A fitted model's guesses (not calculations)

Within ML-DFT-r2SCAN, Zn₅P₃ (space group Pnma) is found to have a predicted band gap of 0.1 eV.
Interstitial O (Oᵢ) diffusion in cesium tungstate (space group I4/mmm) (path: the easiest) was studied in ML-HSE06 on a learned potential's paths, where its activation energy for migration equals 1.0 eV.